Estimates, from a fitted model

Columns: ML-estimated enthalpy of formation [eV per atom]; ML-estimated volume per atom [Å³]; ML-estimated Debye temperature [K]; ML-estimated melting temperature [kelvins]; ML-estimated bulk modulus [gigapascals]
SiRuO₄, -2.05 10.4 597 1505 158
Na4Ca3Al6S4O18, -2.68 13.6 502 1374 71
Na₂CuO₅S, -1.73 12.2 399 1062 52
YCsF₄, -3.98 18.5 259 1190 42.5
Ni₂HfSb, -0.63 15.3 267 1772 155
NbAl₁.₈Rh₀.₂, -0.50 16.0 469 1847 151
SeF₆, -1.62 14.8 152 154 6.9
Co₉Fe₂Mn, -0.08 11.6 440 1618 167
LaTeF, -2.99 24 265 1768 71
Sr₂PCl, -1.91 30 268 1710 35.6
TbAgO₂, -2.49 16.7 267 2041 114
Nd₇BIr₆O₂₄, -2.40 12.4 377 1834 175
LaGe₂ (P6/mmm, No. 191), -0.71 23 240 1548 71
SnLa₂O₅, -3.17 15.6 380 2327 122
R-3m GdCo3, -0.20 15.0 265 1461 116
Ag₂FeSiS₄, -0.56 20 251 1200 65